formula & space group & theory & remark & result \\
\hline
amorphous La56Al24Ti20 oxide & - & ML-r2SCAN+rVV10 & a learned potential made the glass & average cation coordination 6.04 \\
SrGa$_2$O(BO$_3$)$_2$ & R32 & ML-HSE06 & - & predicted direct band gap 5.86 eV \\